Estimated by a model fitted to DFT

According to ML-r2SCAN+rVV10, a Pm-3n V3Ge(100)/Pbcn V2C(111) junction has a work of separation of 4.69 J/m².